A fitted model's guesses for real and hypothetical materials (not calculations):

Calculations on the (001) tetragonal As1 Cu1 Zr4 surface in P4/mcc with ML-r2SCAN+rVV10 yield a work function of 4.2 eV.
Calculations on a (100) slab of cubic YSb (yttrium antimonide) in Fm-3m with ML-DFT-r2SCAN yield a work function of 4.1 eV.